Surrogate-model predictions

Cd (0001) on top of Lu (0001) by ML-predicted r2SCAN+rVV10 => work of separation 2.17 J/m²